| compound | symmetry | case | method | remark | result |
|---|---|---|---|---|---|
| Na on an AlGaN₂(0001̄) substrate | - | - | ML-r2SCAN | - | energy per unit interface area 1.60 J m-2 |
| SrRhAs | P3 | - | ML-r²SCAN+rVV10 | - | predicted E_gap 0.00 eV |
| MnCo6Re3Pt2S20 | P-6 | - | ML-r²SCAN+U | - | predicted E_gap 0.00 eV |
| TbGa₂O₄Cl | P1̄ | - | ML-r2SCAN | - | ε(0) 11.7 |
| Zn₂SnSe₄ | I4̄ | vanadium dopant on a Sn site, defect formation energy minimized over growth conditions | ML-r²SCAN+rVV10 with HSE06 band edges | further charges may be stable | formation energy for EF in the middle of the band gap 1.08 eV |
| monolayer MoSSe (S side down) on an In(001) electrode | - | - | ML-r²SCAN+rVV10 | - | work of adhesion W_adh for rigid separation 0.45 J m-2 |
| Ca₂Pt₃S₈ | R3̄ | - | ML-r2SCAN | - | ε(0) 12.2 |
| melt-quenched amorphous Hf₀.₅₄Sc₀.₃₃Zr₀.₁₃O₁.₈₃₅ | - | - | ML-r²SCAN with HSE06's shift | a learned potential made the glass; this method failed a lab check | predicted Tauc gap energy ET 5.35 eV |
| Sr(AsF₆)F | P1̄ | F self-interstitial | ML-r²SCAN with HSE06 band edges | further charges may be stable | charge-state transition level (0/+1) referenced to the VBM 1.26 eV |
| monolayer PtTe2 on TaSe2 | - | - | ML-r²SCAN+rVV10 with HSE06 band edges | this method failed a lab check | n-type Schottky barrier height 0.98 eV |
| Cd₄SbO₂F₉ | P1̄ | - | ML-r2SCAN | without LO-TO splitting | ω_max(Γ) 718 cm^-1 |
| K₃LiBe₂F₈ | P3̄m1 | (011̄1) face | ML-r2SCAN | - | r²SCAN adsorption energy of CO -0.33 eV |
| amorphous Al67Si28Hf5 oxynitride with 34% N | - | - | ML-r²SCAN with HSE06's shift | a learned potential made the glass; this method failed a lab check | predicted Tauc gap energy ET 4.82 eV |
| Tl₂RuCl₄ | I4/mmm | - | ML-HSE06 | - | predicted E_gap 1.69 eV |
| TaIr₃(111) [Pm3̄m] on LiTaO₃(112̄0) [R3c] | - | - | ML-r²SCAN+rVV10 with HSE06 band edges | this method failed a lab check | n-type Schottky barrier height 1.58 eV |
| Ba0.5Sr0.5Zr0.5Sn0.5O3/Ba0.5Pb0.5Zr0.5Hf0.5O3 on Ba0.5Pb0.5Zr0.5Hf0.5O3(001) | - | - | an ML model of a dielectric-dependent hybrid+SOC | this method failed a lab check | conduction-band edge of Ba₀.₅Pb₀.₅Zr₀.₅Hf₀.₅O₃ above that of Ba₀.₅Sr₀.₅Zr₀.₅Sn₀.₅O₃ -1.09 eV |
| K₂NaScBr₆ | P2₁/c | - | ML-r²SCAN+rVV10 | - | modulus of elasticity in shear 10.0 GPa |
| InₓGa₁₋ₓN (x = 0.375)/AlₓGa₁₋ₓN (x = 0.25), strained to GaN (101̄0) | - | - | ML-HSE06+SOC | this method failed a lab check | conduction-band edge of Al₀.₂₅Ga₀.₇₅N above that of In₀.₃₇₅Ga₀.₆₂₅N 1.10 eV |
| In₀.₆₂₅Ga₀.₃₇₅As₀.₉₃₇₅P₀.₀₆₂₅/ZnₓCd₁₋ₓSe (x = 0.1875), strained to ZnTe (001) | - | - | ML-HSE06+SOC | this method failed a lab check | conduction-band edge of Zn₀.₁₈₇₅Cd₀.₈₁₂₅Se above that of In₀.₆₂₅Ga₀.₃₇₅As₀.₉₃₇₅P₀.₀₆₂₅ 0.29 eV |
| BeBGeN₃ | P2₁ | temperature: 300 | ML-r2SCAN | - | r2SCAN-BTE orientationally averaged lattice thermal conductivity at 300 K in the isotopically pure limit 72 W/mK |
| ordered In₀.₇₅Al₀.₂₅N | Cm | Ge dopant on an In site | ML-HSE06 | further charges may be stable | charge-state transition level (0/+1) referenced to the VBM 1.40 eV |
| amorphous Y65Al35 oxide | - | - | ML-r²SCAN+rVV10 | a learned potential made the glass | formation energy per atom -3.64 eV/atom |
| Zn₂Ge₅N₈ | P6₃/mmc | (101̄3) face | ML-r2SCAN | - | IP 5.32 eV |
| Cs₃NaZn₂Sn₂ | Pm | - | ML-r2SCAN | - | predicted E_gap 0.55 eV |